# Values estimated by a neural network for materials that may not exist (not first-principles results)

[ML-r2SCAN meta-GGA] RhAu2Al6 in #139: N(EF) = 0.348 per eV per atom
[ML-r2SCAN meta-GGA] Fr2PdF4 in P4/mmm: specific heat capacity at constant volume cV (T = 298 K) = 0.261 J/(g K)
[ML-r2SCAN meta-GGA] C9H16N2O3 in P-1: minimum lattice thermal conductivity = 1.17 W/(m·K)
[ML-r²SCAN+rVV10] Cu3InSe4 in #115: E_coh = 3.56 eV per atom